Estimates, from a fitted model

For each compound: ML-estimated volume per atom [Å³]; ML-estimated Debye temperature [K]; ML-estimated melting point [kelvin]
CsH3ClO | 17.75 179 470
La3Al4Cl | 24.7 305 1600
Na2LiPdF6 | 12.02 366 900
monoclinic KGa3Ta4H2O16 (C2/c) | 12.27 403 1500
BaV2H4C6O5 | 11.84 343 910
HfFeF6 | 16.40 302 1300
Cu8Ge5C4N8O16 | 15.00 275 870
Cu14H20Cl4B2O4Te | 11.40 270 660
TeAuC2H6Br3 | 17.25 142 410
RbLaSe2O6 | 17.32 255 1100
Pt0.75Pd0.25 | 14.92 249 1900
Y3Ge4Pd4 | 18.53 304 1700
Ca3.65La0.35Bi3 | 32.1 189 1600
Gd5Mg5Al12Cr4Si6 | 18.09 424 1500
KAs2H3O6 | 12.94 282 610
CsCoH3C3O6 | 13.63 270 680